Estimates, from a fitted model

Columns: ML-estimated bandgap [eV]; ML-estimated formation energy [eV atom⁻¹]; ML-estimated hardness [GPa]
Ag7CsTe4 is 0.50, -0.29, 0.61
tetragonal Tl0.91In0.8Sn0.09Se2 (space group I4/mcm) is 1.7, -0.54, 1.0
CuC2S2N1.5O0.5 is 2.2, 0.08, 2.2
orthorhombic EuLiO4Ru (space group Pbcm) is 1.3, -2.27, 7.7
FeC2S2N1.8O0.2 is 3.1, 0.03, 2.5
Cu0.05As1.3P0.6Te2.9 is 0.77, -0.02, 1.4
BaLa2O10Zr3 is 4.9, -3.78, 10
Sn0.02TePb0.98 is 0.27, -0.36, 0.36
Ba2MnO5 is 1.2, -2.44, 4.3
cubic LiO6PTe (space group Fd-3m) is 4.5, -1.92, 6.0
LiGa(ClO3)4 is 6.8, -0.48, 1.9
CsPS4Zn is 3.7, -0.95, 1.8
PPtSb is 0.27, -0.64, 11
Ga6S7 is 2.6, -1.03, 2.3
AsKS3Zn is 2.6, -0.82, 1.2
C2H7Tm3S is 2.4, -0.81, 4.5
Na0.99Cs0.01InTe2 is 1.6, -0.70, 0.9
Bi8Rb2S13 is 1.1, -0.49, 1.1
AlC2N3PbS is 3.5, -0.17, 2.4
K3Gd(BO3)2 (space group Pnnm) is 5.1, -2.75, 3.6
Sr6MoRuO11 is 1.1, -2.73, 7.0
Hf0.9Si0.1SeS is 1.4, -1.53, 2.9
Pr(GaSe2)3 is 2.1, -1.15, 3.7
Fe0.3Ca0.7RuO3 is 0.49, -1.91, 11
cubic Cd2In3Ni3S8 (space group F-43m) is 1.2, -0.63, 2.7
AgAl0.53Sc0.47O2 is 3.3, -2.37, 7.1
InCuSe0.64S1.36 is 1.3, -0.58, 2.5
In0.8Ga0.2AgS2 is 2.0, -0.55, 1.8
EuAsSe (space group Pnma) is 1.1, -1.52, 2.5
KMgO9V3 is 2.7, -2.51, 4.9
Ca4MoHN5 is 2.5, -0.99, 5.9
Br8Fe2Ta is 2.2, -0.91, 1.1